amorphous Al47B28Ti16Hf9 oxide by ML-r2SCAN+rVV10 (remark: a learned potential made the glass) → ρ 3.71 g cm⁻³
melt-quenched amorphous (B2O3)0.45(Al2O3)0.217(ZnO)0.333 by ML-r2SCAN+rVV10 (remark: a learned potential made the glass) → ρ 2.91 g cm⁻³
amorphous Si58Co42 oxynitride with 6% N by ML-r2SCAN+rVV10 (remark: a learned potential made the glass) → ρ 3.18 g cm⁻³
melt-quenched amorphous Ge17As40Te43 by ML-r2SCAN+rVV10 (remark: a learned potential made the glass) → ρ 5.20 g cm⁻³
melt-quenched amorphous (BaO)0.73(Ta2O5)0.124(ZnO)0.146 by ML-r2SCAN+rVV10 (remark: a learned potential made the glass) → ρ 6.09 g cm⁻³
melt-quenched amorphous (ZrO2)0.58(WO3)0.42 by ML-r2SCAN+rVV10 (remark: a learned potential made the glass) → ρ 5.72 g cm⁻³
melt-quenched amorphous Si0.42Ca0.37Y0.21O0.654N0.58 by ML-r2SCAN+rVV10 (remark: a learned potential made the glass) → ρ 3.47 g cm⁻³
melt-quenched amorphous (Nb2O5)0.496(TiO2)0.347(La2O3)0.157 by ML-r2SCAN+rVV10 (remark: a learned potential made the glass) → ρ 4.79 g cm⁻³
melt-quenched amorphous (ZnO)0.64(SiO2)0.17(WO3)0.14(MgO)0.05 by ML-r2SCAN+rVV10 (remark: a learned potential made the glass) → ρ 5.22 g cm⁻³
melt-quenched amorphous (SiO2)0.839(B2O3)0.075(ZrO2)0.086 by ML-r2SCAN+rVV10 (remark: a learned potential made the glass) → ρ 2.37 g cm⁻³
melt-quenched amorphous (Nb2O5)0.42(La2O3)0.3(Al2O3)0.28 by ML-r2SCAN+rVV10 (remark: a learned potential made the glass) → ρ 4.94 g cm⁻³
melt-quenched amorphous (SnO2)0.901(Ga2O3)0.099 by ML-r2SCAN+rVV10 (remark: a learned potential made the glass) → ρ 6.41 g cm⁻³
amorphous Al54Te31Y15 oxide by ML-r2SCAN+rVV10 (remark: a learned potential made the glass) → ρ 4.44 g cm⁻³
melt-quenched amorphous Ge3Se97 by ML-r2SCAN+rVV10 (remark: a learned potential made the glass) → ρ 4.18 g cm⁻³
a-Ca67Zr21Ti10Pd2 by ML-r²SCAN (remark: a learned potential made the glass) → ρ 2.40 g cm⁻³
amorphous As21Ga65Te14 by ML-r2SCAN+rVV10 (remark: a learned potential made the glass) → ρ 5.41 g cm⁻³